Estimates from a network trained on simulations for known or invented materials (not calculations):

amorphous hafnium oxide/CuTa interface
functional: ML-r2SCAN
remark: a learned potential made the glass; this method failed a lab check
metal gate effective work function: 3.87 eV

amorphous silica/Ag3Sn interface
functional: ML-r2SCAN
remark: a learned potential made the glass; this method failed a lab check
metal gate effective work function: 4.14 eV

Cu3W on amorphous SiO2
functional: ML-r2SCAN
remark: a learned potential made the glass; this method failed a lab check
metal gate effective work function: 4.02 eV

amorphous zirconia/Tl3Y interface
functional: ML-r2SCAN
remark: a learned potential made the glass; this method failed a lab check
metal gate effective work function: 3.60 eV

crystalline NiPt on amorphous HfO2
functional: ML-r2SCAN
remark: a learned potential made the glass; this method failed a lab check
metal gate effective work function: 5.05 eV

Al3Ta on amorphous SiO2
functional: ML-r2SCAN
remark: a learned potential made the glass; this method failed a lab check
metal gate effective work function: 3.98 eV

amorphous hafnium silicate/crystalline Mo3Ni interface
functional: ML-r2SCAN
remark: a learned potential made the glass; this method failed a lab check
metal gate effective work function: 4.33 eV

amorphous hafnium oxide/crystalline Re3Al interface, with 2 interfacial O atoms per nm²
functional: ML-r2SCAN
remark: a learned potential made the glass; this method failed a lab check
metal gate effective work function: 4.31 eV

amorphous hafnium oxide/LuAl interface, with 4.5 interfacial O atoms per nm²
functional: ML-r2SCAN
remark: a learned potential made the glass; this method failed a lab check
metal gate effective work function: 3.41 eV

amorphous alumina/crystalline NbPtN2 interface, with 4.5 interfacial O atoms per nm²
functional: ML-r2SCAN
remark: a learned potential made the glass; this method failed a lab check
metal gate effective work function: 5.37 eV

CuRe on amorphous Al2O3
functional: ML-r2SCAN
remark: a learned potential made the glass; this method failed a lab check
metal gate effective work function: 4.09 eV

amorphous alumina/Mg3Mo interface
functional: ML-r2SCAN
remark: a learned potential made the glass; this method failed a lab check
metal gate effective work function: 3.41 eV

Y3Zr on amorphous ZrO2 with 7 O/nm² between them
functional: ML-r2SCAN
remark: a learned potential made the glass; this method failed a lab check
metal gate effective work function: 3.51 eV

Pt3V on amorphous ZrO2
functional: ML-r2SCAN
remark: a learned potential made the glass; this method failed a lab check
metal gate effective work function: 4.73 eV

amorphous alumina/crystalline Zr3CoN4 interface
functional: ML-r2SCAN
remark: a learned potential made the glass; this method failed a lab check
metal gate effective work function: 3.31 eV

amorphous silica/InTl interface
functional: ML-r2SCAN
remark: a learned potential made the glass; this method failed a lab check
metal gate effective work function: 3.79 eV

amorphous zirconia/FeNi interface
functional: ML-r2SCAN
remark: a learned potential made the glass; this method failed a lab check
metal gate effective work function: 4.34 eV

PtGa on amorphous ZrO2
functional: ML-r2SCAN
remark: a learned potential made the glass; this method failed a lab check
metal gate effective work function: 4.20 eV

amorphous hafnium silicate/crystalline Ru3Nb interface, with 2 interfacial O atoms per nm²
functional: ML-r2SCAN
remark: a learned potential made the glass; this method failed a lab check
metal gate effective work function: 4.67 eV

RhZn on amorphous Al2O3
functional: ML-r2SCAN
remark: a learned potential made the glass; this method failed a lab check
metal gate effective work function: 4.12 eV

amorphous zirconia/crystalline HfNbN2 interface
functional: ML-r2SCAN
remark: a learned potential made the glass; this method failed a lab check
metal gate effective work function: 3.82 eV

Pd3Ni on amorphous Al2O3
functional: ML-r2SCAN
remark: a learned potential made the glass; this method failed a lab check
metal gate effective work function: 4.95 eV

amorphous zirconia/largely disordered Hf3Ca interface, with 2 interfacial O atoms per nm²
functional: ML-r2SCAN
remark: a learned potential made the glass; this method failed a lab check
metal gate effective work function: 3.48 eV

largely disordered AuZr on amorphous HfO2 with 4.5 O/nm² between them
functional: ML-r2SCAN
remark: a learned potential made the glass; this method failed a lab check
metal gate effective work function: 3.81 eV

amorphous hafnium oxide/crystalline Nb3TiC4 interface
functional: ML-r2SCAN
remark: a learned potential made the glass; this method failed a lab check
metal gate effective work function: 4.23 eV

crystalline IrPt on amorphous HfSiO4 with 2 O/nm² between them
functional: ML-r2SCAN
remark: a learned potential made the glass; this method failed a lab check
metal gate effective work function: 5.91 eV

amorphous hafnium oxide/Hf3Y interface
functional: ML-r2SCAN
remark: a learned potential made the glass; this method failed a lab check
metal gate effective work function: 3.35 eV

amorphous hafnium silicate/crystalline Ru3Ti interface
functional: ML-r2SCAN
remark: a learned potential made the glass; this method failed a lab check
metal gate effective work function: 4.54 eV

amorphous alumina/AlAu interface
functional: ML-r2SCAN
remark: a learned potential made the glass; this method failed a lab check
metal gate effective work function: 4.04 eV

amorphous hafnium oxide/TaIr interface, with 7 interfacial O atoms per nm²
functional: ML-r2SCAN
remark: a learned potential made the glass; this method failed a lab check
metal gate effective work function: 4.64 eV

amorphous hafnium oxide/largely disordered Hf3Sr interface, with 2 interfacial O atoms per nm²
functional: ML-r2SCAN
remark: a learned potential made the glass; this method failed a lab check
metal gate effective work function: 3.35 eV

amorphous hafnium oxide/TiHf interface
functional: ML-r2SCAN
remark: a learned potential made the glass; this method failed a lab check
metal gate effective work function: 3.55 eV